According to ML-r2SCAN+rVV10, In2GeTe (R3m, no. 160) has a K_0 of 43.4 GPa.

According to ML-r2SCAN+rVV10 with HSE06 band edges, a vacancy on the lutetium sublattice in Bi4Cu3Lu3 (I-43d, no. 220) (defect formation energy minimized over growth conditions) (remark: further charges may be stable) has an E_form (E_F at midgap) of 1.10 eV.

At the ML-r2SCAN+rVV10 level, NaTaO3(010) covered by La(111) (remark: this method failed a lab check) shows a work of separation of 1.24 J/m².

According to ML-DFT (r2SCAN), the (10-2) BeLi2GeO4 surface (P2_1/c, no. 14) (from the bulk band edges) has an ionisation energy of 6.92 eV.

According to ML-r2SCAN+rVV10, amorphous Co84Ca16 oxide (remark: a learned potential made the glass) has a modulus of elasticity in tension of 95 GPa.

At the ML-r2SCAN+rVV10 level, glassy Si/La-doped ZrO2 (12 cation % Si and 9 cation % La) (remark: a learned potential made the glass) shows a mass density of 5.25 g cm⁻³.

According to ML-r2SCAN+rVV10, the Na2Sn(OH)6 homobilayer (remark: this method failed a lab check) has a work of separation of 0.434 J/m².

At the ML-hybrid DFT (HSE06) level, amorphous As69La24Sr7 oxynitride with 33% N (remark: a learned potential made the glass) shows an estimated gap with tail states of 3.57 eV.

According to an ML model of the study of a defect (r2SCAN, against HSE06's band edges), a silicon-on-vanadium substitution in VYO4 (I4_1/a, no. 88) (remark: further charges may be stable) has a defect formation energy at mid-gap under the most favorable growth conditions of 0.45 eV.

According to ML-r2SCAN+rVV10, ZnCo6As4 (P-6m2, no. 187) has a K_0 of 170 GPa.

At the ML-DD-r2SCANH with spin-orbit coupling level, BaMoO4 (I41/a) shows an estimated bandgap energy of 7.10 eV.

At the ML-DFT-PBEsol level, YHf11Sn4N7 (Pmn21) shows an E_form of -1.31 eV per atom.

At the ML-r2SCAN on a learned potential's paths level, interstitial lanthanum (La_i) diffusion in Al3LaSi4 (P-4m2, no. 115) (path: the easiest) shows an E_m of 0.98 eV.

According to ML-DFT (r2SCAN), the (0001) V4Ta9B surface (P6_3/mmc, no. 194) has a WF of 3.88 eV.

At the ML-DFT (r2SCAN) level, the (0001) surface of Mn2Ge (P-3m1) shows an E_surf of 1.02 J/m².

At the ML-DFT (r2SCAN) level, the (-112) ordered Zr0.75Ti0.25O2 surface (P-1, no. 2) (from the bulk band edges) shows an ionisation energy of 7.10 eV.